Source of all values: a machine-learned model estimating the named method's output, not calculations or measurements. Some random noise has been added.

Entry for Sb(0001) deposited over Zr at 1.67 monolayer coverage on TaN-ended TaN(11$\bar{2}$1) (ε-TaN type) (remark: not checked against measurements): ML-estimated r2SCAN meta-GGA relaxed work of separation (impurity left on the energetically preferred surface) = about 2.5 J/m^2.
For reference, the ML-estimated r2SCAN meta-GGA minimum segregation energy (interface minus semiconductor interior, at the most favourable site) for the Zr$_{5}$Si$_{3}$/Si(111) heterointerface hosting a single B interstitial (remark: an idealized interface) is -5.51 eV.
Evaluating the pairing energy (neutral defects, positive means attraction) for H on Ge's site next to interstitial C in diamond-cubic Ge (Fd-3m) with ML-estimated HSE06 hybrid DFT gives about 3.3 eV.
The binding energy Eb (neutral defects, positive means attraction) that ML-estimated HSE06 hybrid DFT assigns to Se on Ge's site next to interstitial Ru in diamond-cubic Ge (Fd-3m) is 1.7 eV.
At the ML-estimated HSE06 hybrid DFT level, the binding energy (energy released on pairing) for neutral defects for a complex of a substitutional boron impurity at the germanium site and a substitutional bismuth impurity at the silicon site in zinc-blende Si₀.₅Ge₀.₅ (long-range-ordered alloy) is 1.7 eV.
With exchange and correlation described by ML-estimated r2SCAN meta-GGA, the segregation energy (dopant energy at the best interface site minus that inside the semiconductor) for a single S atom replacing Si at the buried interface of Zr$_{5}$Si$_{3}$-covered Si(111) (remark: an idealized interface) is -3.42 eV.
The work of separation (relaxed separated slabs minus the joined interface, per unit area, with the impurity on its preferred side) for Ag(111) bonded to ζ-Fe2N-type W$_{2}$C(101) with Ti at an areal density of 9.4 nm^-2 in between (remark: this method has passed no lab check, and failed one on pairs that react), according to ML-estimated r2SCAN+rVV10, is 3.2 J/m^2.
For La(001)/β-YF3-type YF$_{3}$(010) with C at a coverage of 1.17 ML between film and substrate (remark: this method failed a lab check: a work of adhesion's change between two substrates), the relaxed adhesion energy (work per area to split the interface, minimized over which surface keeps the impurity) at the ML-estimated r2SCAN+rVV10 level of theory is 0.83 J/m^2.
The short answer is that the ML-estimated r2SCAN+rVV10 relaxed work of adhesion for TiN(001) deposited over 4.5 atoms/nm² of O on Hf-ended orthorhombic perovskite-type SrHfO$_{3}$(101) (remark: this method failed a lab check: a work of adhesion's change between two substrates) is 1.55 J/m^2.
